Estimated by a model fitted to DFT

La(001)–ZrO2(001) (tetragonal zirconia structure) interface
functional: surrogate r2SCAN+rVV10
remark: this method failed a lab check: a work of adhesion's change between two substrates
work of separation W_sep: 1.63 J/m^2

tetragonal NiSi3P4(102) with a rhombohedral MgTiO3(10-14) overlayer
functional: surrogate r2SCAN+rVV10
work of separation W_sep: 0.97 J/m^2

rhombohedral TlErS2(0001) with a rhombohedral BiI3(0001) overlayer
functional: surrogate r2SCAN+rVV10
work of separation W_sep: 0.18 J/m^2

Pt3Sn(111)–SnO2(110) (rutile type) interface
functional: surrogate r2SCAN+rVV10
remark: this method failed a lab check: a work of adhesion's change between two substrates
work of separation W_sep: 1.39 J/m^2

Fddd TiSi2(010) on Fd-3m PrPt2(111)
functional: surrogate r2SCAN+rVV10
work of separation W_sep: 3.2 J/m^2

trigonal SnSe2(0001) with a fluorite-type NiSi2(111) overlayer
functional: surrogate r2SCAN+rVV10
remark: this method failed a lab check: work of separation
work of separation W_sep: 0.88 J/m^2

Cu(111)–Al-terminated V2AlC(0001) (211 MAX type) interface
functional: surrogate r2SCAN+rVV10
remark: this method has passed no lab check, and failed one on pairs that react
work of separation W_sep: 3.46 J/m^2

tetragonal Pt3Ge(211) with a trigonal Ta2C(0001) overlayer
functional: surrogate r2SCAN+rVV10
work of separation W_sep: 5.23 J/m^2

hexagonal V2AlC(0001) with an antiperovskite Ti3AlN(100) overlayer
functional: surrogate r2SCAN+rVV10
work of separation W_sep: 4.06 J/m^2

cubic Si(111) with a hexagonal Zr5Si3(0001) overlayer
functional: surrogate r2SCAN+rVV10
remark: this method failed a lab check: work of separation
work of separation W_sep: 3.3 J/m^2

Cmcm V2B3(010) on Pnma Nb2C(100)
functional: surrogate r2SCAN+rVV10
work of separation W_sep: 4.82 J/m^2

orthorhombic In4Te3(010) with a pyrite-type RuTe2(110) overlayer
functional: surrogate r2SCAN+rVV10
work of separation W_sep: 0.74 J/m^2

Cmcm TiSi2(010) on Fd-3m LuRh2(111)
functional: surrogate r2SCAN+rVV10
work of separation W_sep: 4.87 J/m^2

zinc-blende BeTe(110) with a β-W(110) overlayer
functional: surrogate r2SCAN+rVV10
remark: this method failed a lab check: work of separation
work of separation W_sep: 2.15 J/m^2

Cmcm CaTi2O4(001) on Fm-3m Co(111)
functional: surrogate r2SCAN+rVV10
work of separation W_sep: 2.62 J/m^2

tetragonal W5Si3(100) with a hcp Os(0001) overlayer
functional: surrogate r2SCAN+rVV10
work of separation W_sep: 3.55 J/m^2

Ni(001) on NiGe(111) (MnP structure)
functional: surrogate r2SCAN+rVV10
remark: this method has passed no lab check, and failed one on pairs that react
work of separation W_sep: 3.68 J/m^2

tetragonal XeF2(101) with a fcc Al(100) overlayer
functional: surrogate r2SCAN+rVV10
remark: this method failed a lab check: work of separation
work of separation W_sep: 3.36 J/m^2

MAX-phase Ti2AlN(0001) with a C15 ScNi2(111) overlayer
functional: surrogate r2SCAN+rVV10
work of separation W_sep: 4.95 J/m^2

Pnma TiSi(110) on P-4m2 InGaAs2(100) [zincblende (110)]
functional: surrogate r2SCAN+rVV10
remark: this method failed a lab check: work of separation
work of separation W_sep: 1.45 J/m^2

orthorhombic V3B4(001) with a tetragonal Zr2Si(001) overlayer
functional: surrogate r2SCAN+rVV10
work of separation W_sep: 5.33 J/m^2

ferroelectric orthorhombic HfO2(110) with a monoclinic CuAl(11-2) overlayer
functional: surrogate r2SCAN+rVV10
remark: this method failed a lab check: work of separation
work of separation W_sep: 1.84 J/m^2

P-3m1 TiTe2(0001) on Cmcm Ta3N5(001)
functional: surrogate r2SCAN+rVV10
remark: this method failed a lab check: work of separation
work of separation W_sep: 0.63 J/m^2

antifluorite Rh2P(111) with a tetragonal PdHg(110) overlayer
functional: surrogate r2SCAN+rVV10
work of separation W_sep: 2.22 J/m^2

Ce(001) on SiO2(101) (α-cristobalite structure)
functional: surrogate r2SCAN+rVV10
remark: this method failed a lab check: a work of adhesion's change between two substrates
work of separation W_sep: 0.4 J/m^2

Be(0001)–Zr-terminated SrZrO3(101) (orthorhombic perovskite type) interface
functional: surrogate r2SCAN+rVV10
remark: this method failed a lab check: a work of adhesion's change between two substrates
work of separation W_sep: 1.32 J/m^2

P-6m2 ZrTe(10-11) on Pnma Sr2Si(100)
functional: surrogate r2SCAN+rVV10
remark: this method failed a lab check: work of separation
work of separation W_sep: 1.09 J/m^2

rhombohedral RbErS2(10-14) with a fcc Ag(100) overlayer
functional: surrogate r2SCAN+rVV10
remark: this method failed a lab check: work of separation
work of separation W_sep: 0.79 J/m^2

cubic SrZrO3(100) with a tetragonal TiAl3(001) overlayer
functional: surrogate r2SCAN+rVV10
remark: this method failed a lab check: work of separation
work of separation W_sep: 1.48 J/m^2

tetragonal LaOF(100) with a hexagonal CaIn2P2(10-10) overlayer
functional: surrogate r2SCAN+rVV10
work of separation W_sep: 0.68 J/m^2

cubic RuS2(100) with a cubic CdF2(110) overlayer
functional: surrogate r2SCAN+rVV10
work of separation W_sep: 0.91 J/m^2

orthorhombic SrHfO3(001) with a tetragonal ScVO4(101) overlayer
functional: surrogate r2SCAN+rVV10
work of separation W_sep: 1.63 J/m^2